According to ML-r²SCAN with HSE06 band edges, Ta on Bi's site in Bi7Ta3O18 (space group P1) (in the growth that favours it most) (remark: further charges may be stable) has a midgap formation energy of 0.49 eV.

At the ML model of the study of a defect (r²SCAN+rVV10, against HSE06's band edges) level, H$_{i}$ in Si$_{2}$Se (space group Cmcm) (remark: further charges may be stable) shows an E$_{f}$(defect) at E$_{F}$ = (E$_{V}$ + E$_{C}$)/2 for the most favorable chemical potentials of 1.66 eV.